* Sc<sub>2</sub>MgS<sub>4</sub> (C2/m): ML-r2SCAN+rVV10 (remark: without LO-TO splitting) maximum zone-center phonon frequency (no LO-TO splitting) 382 cm-1
* Y<sub>6</sub>Al<sub>2</sub>SiS<sub>14</sub> (P3): ML-r2SCAN+rVV10 mean linear CTE at room temperature 10.1 ppm/K
* ZrW<sub>2</sub> on ZnO(000-1): ML-DFT-r2SCAN interfacial energy -3.86 J/m^2
* Ni<sub>3</sub>Se<sub>2</sub>(10-11) on MgRh<sub>2</sub>O<sub>4</sub>(100): ML-r2SCAN+rVV10 (remark: this method failed a lab check) interface separation energy 1.73 J/m^2